Rough figures, taken from calculations and perturbed at random

* monoclinic ZrO2 [P21/c], La occupying one Zr site with the V_O defect as its nearest neighbour: approximate HSE06 energy released by the reaction La_Zr(-1) + v_O(0) → La_Zr–v_O(-1) 0.78 eV
* wurtzite GaN, Be on Ga's site next to Cd on Ga's site: approximate HSE06 binding energy with the Fermi level at mid-gap -0.37 eV
* bixbyite In2O3, Mg on the In sublattice directly beside Ti on the In sublattice: approximate HSE06 binding energy for all-neutral constituents 1.67 eV
* diamond-cubic Ge [Fd-3m], nearest-neighbour pair of Bi on the Ge sublattice and the N_Ge substitutional defect: approximate HSE06 binding energy at E_F = the conduction band's bottom 1.62 eV
* HfZrO4 [Pc], Ga_Hf-W_Hf pair, an ordered alloy: approximate HSE06 (remark: a level of Ga_Hf–W_Hf may be missing) binding energy associated with Ga_Hf(-1) + W_Hf(+1) → Ga_Hf–W_Hf(0) 0.02 eV
* 4H-SiC, Cl_C-P_C complex: approximate HSE06 energy lowering upon pairing, Cl_C(-1) + P_C(+1) + e⁻ → Cl_C–P_C(-1) 0.34 eV
* alpha-Al2O3, N on the O site paired with Y at an Al site: approximate HSE06 (remark: the host may rearrange around N_O–Y_Al(+3)) binding energy associated with N_O(+3) + Y_Al(0) → N_O–Y_Al(+3) 1.09 eV
* 2H-AlN, Ti substituting for Al and one Y atom in place of a host Al atom on neighbouring sites: approximate HSE06 complex binding energy, Ti_Al(+1) + Y_Al(0) → Ti_Al–Y_Al(+1) -0.28 eV
* diamond cubic Si [Fd-3m], first-neighbour pair formed by Sn occupying one Si site and Co at an interstitial site: approximate HSE06 Fermi-level-dependent binding energy at mid-gap -0.25 eV
* β-Ga2O3 [C2/m], complex of Zn replacing a Ga atom and a H atom at an interstitial site: approximate HSE06 complex binding energy for total charge 0 0.9 eV
* monoclinic HfO2, single S atom replacing O with a single N atom replacing O as its nearest neighbour: approximate HSE06 (remark: the host may rearrange around N_O–S_O(+3); a level of N_O–S_O may be missing) binding energy of the +3 complex 2.03 eV
* hexagonal La2O3, vacancy left by a missing O atom and the F_O substitutional defect side by side: approximate HSE06 (remark: a level of v_O(-1) may be missing) reaction energy gain for F_O(-1) + v_O(-1) → F_O–v_O(-2) 0.24 eV